ML estimates for known or invented materials (not calculations)

a-Ga<sub>0.05</sub>Ge<sub>0.34</sub>Sb<sub>0.11</sub>Te<sub>0.5</sub> by an ML model of a learned potential → density 5.54 g/cm³
Ca<sub>2</sub>MnV<sub>6</sub>SiO<sub>21</sub> (P-1, no. 2) by ML-HSE06 → predicted VBM–CBM gap 3.26 eV
ordered MgSe<sub>0.5</sub>S<sub>0.5</sub> (R-3m, no. 166) by ML-DD-r2SCANH with spin-orbit coupling → predicted VBM–CBM gap 3.60 eV
BiOTeSe<sub>2</sub> (P4/nmm, no. 129) by ML-r²SCAN → predicted VBM–CBM gap 0.00 eV
Mg<sub>2</sub>ScMn<sub>2</sub>B<sub>3</sub>O<sub>12</sub> (P2<sub>1</sub>/c, no. 14) by ML-GW (G0W0@r2SCAN) → predicted VBM–CBM gap 3.80 eV
Fr2Ca6Al4SnGe6As18 (I-4) by ML-r2SCAN+rVV10 → shear modulus 21.3 GPa
amorphous Hf55Al45 oxynitride with 14% N by ML-r2SCAN+rVV10 (remark: a learned potential made the glass) → energy of formation -3.21 eV per atom
Nb<sub>2</sub>Te<sub>9</sub> (P-1, no. 2), N<sub>Te</sub> by ML-HSE06 (remark: further charges may be stable) → trap level E<sub>t</sub> − E<sub>v</sub> (0/-1) 0.59 eV